Machine-learning estimates, not calculations

ML-predicted r2SCAN+rVV10 run on R32 Ni3Se2(10-11) on F-43m SiGe(110) (remark: this method failed a lab check: work of separation) finished: ideal work of separation (W_sep) = 1.4 J/m2
ML-predicted r2SCAN+rVV10 run on orthorhombic Pd7Se4(010) grown on tetragonal Nb3Si(100) finished: ideal work of separation (W_sep) = 4 J/m2
ML-predicted r2SCAN+rVV10 run on trigonal BaMg2As2(0001) grown on perovskite KMgH3(110) finished: ideal work of separation (W_sep) = 0.8 J/m2
ML-predicted r2SCAN+rVV10 run on rhombohedral GeTe(11-20) grown on cubic CrN(100) finished: ideal work of separation (W_sep) = 0.9 J/m2
ML-predicted r2SCAN+rVV10 run on Fd-3m LaPt2(110) on Pnma NiGe(101) finished: ideal work of separation (W_sep) = 3 J/m2
ML-predicted r2SCAN+rVV10 run on rock-salt InTe(111) grown on paraelectric BaAl2O4(0001) (remark: this method failed a lab check: work of separation) finished: ideal work of separation (W_sep) = 0.7 J/m2
ML-predicted r2SCAN+rVV10 run on bcc Mo(100) grown on tetragonal FePt(101) finished: ideal work of separation (W_sep) = 4.2 J/m2
ML-predicted r2SCAN+rVV10 run on rhombohedral CaSnF6(01-12) grown on rhombohedral CaCN2(11-20) finished: ideal work of separation (W_sep) = 1 J/m2